Approximate values: calculated results with some random noise added.

For tetragonal Sr₂TiO₄(001)/cubic PtP₂(100), approximate r2SCAN+rVV10 with HSE06 band edges gives the valence offset (film less substrate) as about -3.25 eV.
Approximate r2SCAN+rVV10 with HSE06 band edges puts the valence offset (film less substrate) for orthorhombic Au₂O₃(110)/tetragonal HgCdTe₂(100) [zincblende (110)] at -0.9 eV.
For SnSe(010) (Cmcm)/hexagonal BeO(101̄0), we find the approximate r2SCAN+rVV10 with HSE06 band edges valence offset (film less substrate) to be about 4.3 eV.
For the valence offset (film less substrate) of cubic CsF(100)/monoclinic Lu₂SiO₅(101̄), approximate r2SCAN+rVV10 with HSE06 band edges yields about -0.33 eV.
Method: approximate r2SCAN+rVV10 with HSE06 band edges; property: valence offset (film less substrate); structure: orthorhombic Ca₃AsN(100)/cubic SiC₂N₄(110); value: 1.8 eV.
Q: What is the approximate r2SCAN+rVV10 with HSE06 band edges valence offset (film less substrate) for hexagonal BaAgSb(0001)/hexagonal BN(0001)? A: about 5.20 eV.
